Properties predicted by machine learning (not simulated directly).

ML-r2SCAN meta-GGA run on BPd6Y2 in Cmce, orthorhombic finished: lowest plasma frequency = 2.88 eV
ML-r2SCAN meta-GGA run on LaMgPd2Si4 in Amm2, orthorhombic finished: lowest plasma frequency = 3.07 eV
ML-r2SCAN meta-GGA run on CoGe3Mn4V8 in P222_1, orthorhombic finished: lowest plasma frequency = 1.77 eV
ML-r2SCAN meta-GGA run on La2MnPt3Hf4 in P-4m2 finished: lowest plasma frequency = 1.67 eV
ML-r2SCAN meta-GGA run on Pd4Pt15Pb2 in Pbam finished: lowest plasma frequency = 2.81 eV
ML-r2SCAN meta-GGA run on Hf2MoSi2 in P4/mbm, tetragonal finished: lowest plasma frequency = 2.30 eV
ML-r2SCAN meta-GGA run on CoPtSi4 in Pbcm, orthorhombic finished: lowest plasma frequency = 2.82 eV
ML-r2SCAN meta-GGA run on Ga3Mg4Pd2 in C2/m, monoclinic finished: lowest plasma frequency = 4.44 eV
ML-r2SCAN meta-GGA run on La6RhZn2 in P-62m, hexagonal finished: lowest plasma frequency = 2.16 eV
ML-r2SCAN meta-GGA run on Au2Mn5O in Immm, orthorhombic finished: lowest plasma frequency = 2.38 eV
ML-r2SCAN meta-GGA run on GaIr2Te6 in C2/m finished: lowest plasma frequency = 1.99 eV
ML-r2SCAN meta-GGA run on Hf3MgSc2 in Cmmm, orthorhombic finished: lowest plasma frequency = 2.20 eV
ML-r2SCAN meta-GGA run on Al2Fe6KNaZn2 in P2/m, monoclinic finished: lowest plasma frequency = 1.56 eV
ML-r2SCAN meta-GGA run on Co3Ge2Se2 in R-3m, rhombohedral finished: lowest plasma frequency = 1.81 eV
ML-r2SCAN meta-GGA run on Al3Ga2Pt6Zn in C2, monoclinic finished: lowest plasma frequency = 3.87 eV
ML-r2SCAN meta-GGA run on RhY6Zn2 in P-62m, hexagonal finished: lowest plasma frequency = 1.61 eV
ML-r2SCAN meta-GGA run on BaCdGe in Pnma, orthorhombic finished: lowest plasma frequency = 0.84 eV
ML-r²SCAN+rVV10 run on AuPSb4Se2 in P2/m, monoclinic finished: lowest plasma frequency = 5.19 eV
ML-r2SCAN meta-GGA run on CuMo3Pd in I4mm, tetragonal finished: lowest plasma frequency = 3.72 eV
ML-r2SCAN meta-GGA run on BaIn4La3 in P4/mmm, tetragonal finished: lowest plasma frequency = 2.91 eV
ML-r2SCAN meta-GGA run on As3MnZr5 in P6_3/mcm, hexagonal finished: lowest plasma frequency = 1.99 eV
ML-r2SCAN meta-GGA run on AuSc2Zn3 in Fmmm, orthorhombic finished: lowest plasma frequency = 3.75 eV
ML-r2SCAN meta-GGA run on IrPt5Zn6 in Immm, orthorhombic finished: lowest plasma frequency = 5.78 eV
ML-r2SCAN meta-GGA run on CrGe3Sc2Ti3 in P-4, tetragonal finished: lowest plasma frequency = 1.11 eV